Rough figures, taken from calculations and perturbed at random

When Sr on Hf's site next to interstitial Li in monoclinic HfO2 (P21/c) is calculated with approximate HSE06 (remark: the host may rearrange around Sr_Hf–Li_i(+1); the host may rearrange around Sr_Hf(0)), the binding energy (positive if they attract) (Sr_Hf(0) + Li_i(+1) → Sr_Hf–Li_i(+1)) is 0.2 eV.
When Au on Si's site next to Sb on Si's site in silicon is calculated with approximate HSE06, the defect-pair binding energy for Au_Si(0) + Sb_Si(+1) → Au_Si–Sb_Si(+1) is 0.44 eV.
We ran approximate HSE06 on a vacancy on the Al sublattice with the Ca-on-Al substitution as its nearest neighbour in wurtzite AlN (remark: Ca_Al–v_Al can rearrange into a lower defect; v_Al can rearrange into a lower defect) and found that its complex binding energy, Ca_Al(-1) + v_Al(-1) → Ca_Al–v_Al(-2) is -0.31 eV.
We ran approximate HSE06 on a P_Si substitution next to S replacing an O atom in alpha-quartz SiO2 and found that its distance of the +1/-1 level below the conduction band is 1.69 eV.
When Cl in place of one O atom beside Be on the Ga site in β-Ga2O3 is calculated with approximate HSE06, the binding energy (positive if they attract) (Be_Ga(0) + Cl_O(+1) → Be_Ga–Cl_O(+1)) is 0.47 eV.
When N replacing an O atom beside Mg in place of one Hf atom in Hf0.5Zr0.5O2 in hafnia's polar orthorhombic form, with Hf and Zr in alternate (001) planes is calculated with approximate HSE06, the -1/-3 level relative to the VBM is 2.43 eV.
We ran approximate r2SCAN on the Ca interstitial in the +2 charge state in α-Al2O3 and found that its long-range migration barrier (in all three dimensions) is 3.23 eV.
When the V_O-V_Si complex in HfSiO4 (I41/amd) is calculated with approximate HSE06 (remark: the host may rearrange around v_O–v_Si(-4); v_O–v_Si(-4) may not be converged; v_O–v_Si can rearrange into a lower defect; v_Si(-4) may not be converged; v_Si can rearrange into a lower defect), the energy lowering upon pairing, v_O(0) + v_Si(-4) → v_O–v_Si(-4) is -0.52 eV.